Estimates for ideal, clean interfaces

| Crystal | Method | Remark | Work of separation W_sep [J/m²] |
|---|---|---|---|
| ScSb(100) [Fm-3m]/Ru(10-11) [P6_3/mmc] interface | surrogate r²SCAN+rVV10 | - | 2.99 |
| LaCu2(10-10) [P6/mmm]/Mg2Si(110) [Fm-3m] interface | surrogate r²SCAN+rVV10 | this method failed a lab check: work of separation | 2.3 |
| IrO2(100) [P4_2/mnm]/Ir3Ge7(110) [Im-3m] interface | surrogate r²SCAN+rVV10 | - | 2.36 |
| NbSe2(0001) [P6_3/mmc]/CaAg(111) [Cmcm] interface | surrogate r²SCAN+rVV10 | - | 1.85 |